Values estimated by a neural network for possibly hypothetical materials (not first-principles results):

We ran ML-r2SCAN on triclinic C28H18N4O8Zn2 (P-1) and found that its static dielectric constant κ is 4.3.

We ran ML-r2SCAN+U and HSE06 on PrNb3O9 (P21/c) and found that its static dielectric constant κ is 54.

We ran ML-HSEsol on trigonal SrTiTeO6 (P-31c) and found that its static dielectric constant κ is 12.

When monoclinic Li(SO3)F (P2_1/m) is calculated with ML-r2SCAN, the static dielectric constant κ is 4.6.

When Li2MgNiF6 (R3) is calculated with ML-r2SCAN+U and HSE06, the static dielectric constant κ is 5.9.

We ran ML-r2SCAN on rhombohedral La3Mg2Sb3O14 (R-3m) and found that its static dielectric constant κ is 16.

When tetragonal AgBi(SeO4)2 (I-4) is calculated with ML-r2SCAN, the static dielectric constant κ is 34.

We ran ML-r2SCAN+U and HSE06 on triclinic Cd2FeGeO4 (P1) and found that its static dielectric constant κ is 13.

We ran ML-r2SCAN on svyatoslavite (CaAl2Si2O8) and found that its static dielectric constant κ is 6.1.

We ran ML-r2SCANh on RbNbS5 (Ima2) and found that its static dielectric constant κ is 8.

We ran ML-r2SCAN on Sc3AsO7 (C2221) and found that its static dielectric constant κ is 22.

We ran ML-r2SCAN on monoclinic ScP3O9 (P2_1/c) and found that its static dielectric constant κ is 5.8.